Properties predicted by machine learning for known or invented materials (not first-principles results).

NbFe6Co5Sn2Pt8 in P2, No. 3
functional: ML-r2SCAN
states at the Fermi level: 0.479 per eV per atom